These calculated values have been blurred a little, so none is exact

Compound  Space group  System  Method  Remark  Result
HfZrO4  Pc  O at an interstitial site paired with Ta at a site normally held by Hf at nearest-neighbour distance, an ordered alloy  approximate HSE06  the host may rearrange around Ta_Hf–O_i(-3)  -2/-3 charge-state transition energy above the VBM 5.27 eV
alpha-Al2O3  R-3c  Si substituting for Al beside Ge substituting for Al  approximate HSE06  -  transition level for +2/0 relative to the VBM 4.92 eV
zinc-blende SiGe  -  vacancy of Ge next to interstitial H, an ordered alloy  approximate HSE06  v_Ge–H_i(0) can rearrange into a lower defect; v_Ge–H_i(-1) can rearrange into a lower defect  position of the 0/-1 level above the VBM 0.69 eV
diamond  -  N on C's site next to a vacancy of C  approximate HSE06  -  transition level above valence band (+1/0) 0.96 eV
wurtzite AlN  -  N vacancy beside Zn on the Al site  approximate HSE06  -  ε(+2/+1) − E_V 1.55 eV
zinc-blende GaP  F-43m  Ga vacancy  approximate HSE06  v_Ga can rearrange into a lower defect  (-1/-2) level measured from the valence band maximum 1 eV
bixbyite In2O3  Ia-3  N substituting for O next to the Ti_In substitutional defect  approximate HSE06  -  +2/0 ionization level above the VBM 1.75 eV
wurtzite ZnO  -  nearest-neighbour pair of a vacant O site and Sn substituting for Zn  approximate HSE06  Sn_Zn–v_O(+4) may not be converged  thermodynamic +4/+2 level above the valence band -0.23 eV
4H-SiC  -  1NN complex of a single O interstitial with the Al-on-Si substitution  approximate HSE06  -  +1/0 level, VBM-referenced 0.07 eV
rock-salt MgO  -  substitutional Ga on the Mg site and the Mg vacancy side by side  approximate HSE06  -  ε(+1/0) above the valence band maximum 0.79 eV
2H-WS2  P63/mmc  Cl on S's site next to Cl on S's site  approximate HSE06  -  thermodynamic charge transition level (0/-1) from the valence band 1.36 eV
monoclinic HfO2  -  Sn_Hf substitution beside La at a Hf site  approximate HSE06  -  0/-1 level relative to the VBM 1.3 eV
2H-MoS2  -  Cl_S-Cl_S pair  approximate HSE06  -  thermodynamic charge transition level (+1/0) from the valence band 0.8 eV
rutile SnO2  -  substitutional aluminum on the tin sublattice  approximate HSE06  -  transition level for 0/-1 relative to the VBM 1.16 eV
monoclinic Ga2O3  -  O interstitial beside a S atom occupying an O site  approximate HSE06  S_O–O_i(+4) can rearrange into a lower defect; S_O–O_i(+4) may not be converged; S_O–O_i(+2) has rearranged away from the named sites; the host may rearrange around S_O–O_i(+4)  transition level above valence band (+4/+2) 0.53 eV
orthorhombic Si2N2O  -  Al at a Si site paired with substitutional O on the N sublattice  approximate HSE06  the host may rearrange around Al_Si–O_N(-2)  0/-2 level, VBM-referenced 5.61 eV
rhombohedral LaAlO3  R-3c  complex of Ca on the La sublattice and a vacancy left by a missing O atom at nearest-neighbour separation  approximate HSE06  -  E(+1/0) − E_VBM 4.16 eV
tetragonal SrTiO3  I4/mcm  La on Sr's site next to a vacancy of Ti  approximate HSE06  sensitive to the host's soft mode; the perfect host can distort, which the reference lacks; the host may rearrange around La_Sr–v_Ti(+1); La_Sr–v_Ti can rearrange into a lower defect  position of the +1/-3 level above the VBM 1.57 eV
bixbyite Y2O3  -  Hf on Y's site next to N on O's site  approximate HSE06  -  transition level above valence band (+1/0) 1.85 eV
monoclinic ZrO2  P21/c  Ca_Zr-Si_Zr complex  approximate HSE06  some electrons of Ca_Zr–Si_Zr(-3) may be the host's own  ε(-2/-3) referenced to the valence band edge 5.05 eV